These calculated values have been blurred a little, so none is exact

| Compound | Space group | System | Theory | Remark | Result |
|---|---|---|---|---|---|
| beta-N4Si3 | - | defect pair of a Mg atom occupying a Si lattice site and an Al atom occupying a Si lattice site | approximate HSE06 | - | double acceptor level (-/2-) above E_v 0.84 eV |
| quartz (O2Si) | P3_221 | defect pair of a Hf atom occupying a Si lattice site and a F atom occupying an O lattice site | approximate HSE06 | - | transition level (+/-) above E_v 5.57 eV |
| C-type O3Y2 | - | defect pair of a Zr atom occupying an Y lattice site and a Si atom occupying an Y lattice site | approximate HSE06 | - | binding energy E_b (positive means attraction) for Si(Y)^+ + Zr(Y)^+ ⇌ (Si(Y)-Zr(Y))^2+ -0.16 eV |
| alpha-Al2O3 | - | defect pair of an Y atom occupying an Al lattice site and a C atom occupying an O lattice site | approximate HSE06 | - | donor level (+/0) above E_v 2.92 eV |
| Si | - | defect pair of interstitial Cr and a Ga substitutional | approximate HSE06 | - | binding energy E_b (positive means attraction) for neutral defects 1.78 eV |
| GeO2 | P3121 | Pt migration by the interstitial mechanism, α-quartz, charge 0 | approximate HSE06 | - | migration barrier height along [0 0 1] 1.32 eV |
| GaN | - | defect pair of a Sc atom occupying a Ga lattice site and a Fe atom occupying a Ga lattice site | approximate HSE06 | - | binding energy E_b (positive means attraction) for Fe(Ga)^- + Sc(Ga)^0 ⇌ (Fe(Ga)-Sc(Ga))^- -0.45 eV |
| β-Ga2O3 | C2/m | Sn on Ga's site next to interstitial H | approximate HSE06 | - | binding energy E_b (positive means attraction) for n-type limit, E_F = E_c 0.06 eV |
| zircon (O4SiZr) | - | defect pair of an Y atom occupying a Zr lattice site and a N atom occupying an O lattice site | approximate HSE06 | - | binding energy E_b (positive means attraction) for N(O)^+ + Y(Zr)^- ⇌ (N(O)-Y(Zr))^0 0.85 eV |
| tungstenite (S2W) | P6_3/mmc | sulfur divacancy | approximate HSE06 | - | acceptor level (0/-) below E_c 0.27 eV |
| m-HfO2 | - | defect pair of a Sr atom occupying a Hf lattice site and a Si atom occupying a Hf lattice site | approximate HSE06 | the host may rearrange around Si_Hf–Sr_Hf(+1); a lower state of Si_Hf–Sr_Hf(+1) may be missing; the host may rearrange around Sr_Hf(+2) | binding energy E_b (positive means attraction) for Fermi level at the host's own trapped hole's level 0.7 eV |
| InP | - | defect pair of a Sn atom occupying an In lattice site and a Be atom occupying an In lattice site | approximate HSE06 | - | binding energy E_b (positive means attraction) for neutral defects 1.62 eV |
| monoclinic O2Zr | P2_1/c | defect pair of interstitial H and a Nb atom occupying a Zr lattice site | approximate HSE06 | - | binding energy E_b (positive means attraction) for E_F = E_v + E_g/2 -0.06 eV |
| diamond-cubic C | - | Br diffusing interstitially, singly positive | approximate HSE06 | - | migration barrier in all three dimensions 5.84 eV |
| c-BN | - | defect pair of interstitial H and a C atom occupying a N lattice site | approximate HSE06 | - | binding energy E_b (positive means attraction) for neutral defects 5.46 eV |
| HfZrO4 | Pc | C on O's site next to La on Zr's site, an ordered alloy | approximate HSE06 | - | transition level (-/3-) above E_v 3.2 eV |
| zinc-blende GaAs | F-43m | As on Ga's site next to Ga on As's site | approximate HSE06 | - | binding energy E_b (positive means attraction) for As(Ga)^0 + Ga(As)^2- ⇌ (As(Ga)-Ga(As))^2- 1.2 eV |
| 4H-CSi | P6_3mc | defect pair of interstitial H and a B atom occupying a Si lattice site | approximate HSE06 | - | binding energy E_b (positive means attraction) for p-type limit, E_F = E_v 1.98 eV |
| hexagonal La2O3 | P-3m1 | Al on La's site next to Al on La's site | approximate HSE06 | - | binding energy E_b (positive means attraction) for Al(La)^0 + Al(La)^+ ⇌ (Al(La)-Al(La))^+ 0.06 eV |
| wurtzite BeO | - | Ti diffusing interstitially, net charge +4 | approximate r2SCAN | In r2SCAN another form that isn't compact lies up to 0.1 eV below the one that the barrier counts from | migration energy for two-dimensional diffusion in the (0 0 1) plane 2.25 eV |
| AlAs | - | Zr diffusing interstitially, singly positive, unpaired electrons: 3 | approximate r2SCAN | If the spin changes on the way, to 1 unpaired electrons, the barrier in r2SCAN could be as low as 1.82 eV | migration barrier in all three dimensions 2.84 eV |
| tetragonal rutile O2Sn | - | defect pair of a Sb atom occupying a Sn lattice site and a Nb atom occupying a Sn lattice site | approximate HSE06 | - | double donor level (2+/+) above E_v 2.77 eV |
| InGaZnO4 | P2/m | Al on Zn's site next to Li on Zn's site, an ordered alloy | approximate HSE06 | - | donor level (+/0) above E_v 0.43 eV |
| Ge | - | Sn diffusing interstitially, doubly positive | approximate HSE06 | - | migration barrier in all three dimensions 1.32 eV |